Estimated by a model fitted to DFT

Y2O3 [Ia-3], Hf(i)^+2, bixbyite | surrogate r2SCAN | rate-limiting migration barrier: 2.18 eV
HfO2 [P21/c], +3 state of W_int, monoclinic | ML-estimated r2SCAN | kinetic barrier to long-range diffusion: 2.81 eV
rutile GeO2, mobile interstitial I [+1] | ML-estimated r2SCAN | diffusion barrier: 0.98 eV
germanium, substitutional Ga on the Ge sublattice diffusing with a Ge vacancy with charge -1 | surrogate HSE06 | energy barrier for diffusion (excluding formation): 1 eV
h-BN [P63/mmc], O_N-Na_i complex | ML-predicted HSE06 (remark: shallow levels aren't counted) | +2/+1 charge-state transition energy above the VBM: 2.55 eV
wurtzite GaN, interstitial beryllium paired with a Co_i interstitial | ML-predicted HSE06 | binding energy when E_F lies at mid-gap: -0.74 eV
wurtzite AlN, Si interstitial in charge state +2 | ML-estimated r2SCAN | diffusion barrier: 1.2 eV
bulk 2H-WSe2, Ge on W's site next to a vacancy of Se | ML-estimated HSE06 (remark: shallow levels aren't counted) | -1/-2 thermodynamic level (from VBM): 0.95 eV
diamond cubic Si, extra Cr atom between lattice sites adjacent to an interstitial Cr atom | estimated HSE06 (remark: shallow levels aren't counted) | distance of the +2/+1 level below the conduction band: 0.63 eV
diamond, substitutional Ga on the C site immediately neighbouring one Sn atom in place of a host C atom | surrogate HSE06 | binding energy (positive if they attract) (between neutral defects): 0.13 eV
4H-SiC, Cl atom occupying a Si site paired with a Li_i interstitial | ML-estimated HSE06 (remark: shallow levels aren't counted) | transition level above valence band (-1/-2): 3.13 eV
zinc-blende GaAs [F-43m], Be in place of one Ga atom next to a Cu atom at an interstitial site | ML-estimated HSE06 | neutral complex dissociation energy: 1.88 eV